Values estimated by a neural network for real and hypothetical materials.

a Pb0.5Ca0.5SnO3/SrZrO3 heterostructure on LSAT(001) was studied in an ML model of a dielectric-dependent hybrid with spin–orbit coupling (remark: this method failed a lab check), where its conduction band lineup (SrZrO3 measured from Ca0.5Pb0.5SnO3) equals 1.09 eV.
the NbPtSi/GaN(000-1) interface was studied in ML-r2SCAN with HSE06 band edges (remark: this method failed a lab check), where its φBn equals 0.73 eV.
Within ML-r2SCAN meta-GGA, Ag3N9Nb6O15Pb2 (No. 88) is found to have an electronic contribution to the dielectric constant from r2SCAN of 5.79.
Within ML-HSE06 with spin–orbit coupling, a Cd0.125Zn0.875Se/Ga0.1875Al0.8125Sb heterostructure on InP(001) (remark: this method failed a lab check) is found to have a valence band lineup (Zn0.875Cd0.125Se measured from Al0.8125Ga0.1875Sb) of -1.39 eV.
Within ML-r2SCAN+rVV10, amorphous Al58Mo28P14 oxide (remark: a learned potential made the glass) is found to have an elastic modulus of 84 GPa.
the cubic BP(110)/rhombohedral NaYS2(10-14) heterojunction was studied in ML-r2SCAN+rVV10 with HSE06 band edges, where its valence band lineup (BP measured from NaYS2) equals 1.01 eV.
Within ML-r2SCAN meta-GGA, Al6Co4NbRh2TiZr8 (No. 186) is found to have a free-carrier plasma frequency of 1.61 eV.
hexagonal Ti(10-11) on a zircon-type ZrSiO4(110) substrate was studied in ML-r2SCAN+rVV10 with HSE06 band edges (remark: this method failed a lab check), where its φBn equals 1.34 eV.